Estimates, from a fitted model

ML-estimated atomic volume Ω [Å³]
Sr5Al2Bi6: 34
La2Al10Ru3: 17.6
Hg3O14Pd7Pt2: 12.4
As3Pd: 19.4
Co2SnTa: 14.4
Ba3ClO9Pb2Sc3: 17.2
Ce2Te6.97Se0.03Cl2O17: 16.8
MgNa2S6Ti2: 21